Compound & Space group & System & Method & Remark & Result \\
\hline
BaYZrN3 & P21/m & - & ML-r²SCAN & - & effective hole mass 0.88 m0 \\
La3AgGeTe7 & P63 & - & ML-r²SCAN+rVV10 & - & effective hole mass 0.71 m0 \\
monoclinic Cu$_{2}$CdSnSe$_{2}$S$_{2}$ & C2, #5 & H$_\text{i}$ center & an ML model of the study of a defect (r²SCAN, against HSE06's band edges) & further charges may be stable & ΔE$_{f}$ of the defect at midgap under optimal growth conditions for its formation 1.29 eV \\
monolayer SnO/Cu(100) & - & - & ML-r²SCAN+rVV10 with HSE06 band edges & this method failed a lab check & Schottky barrier height for electrons 1.59 eV \\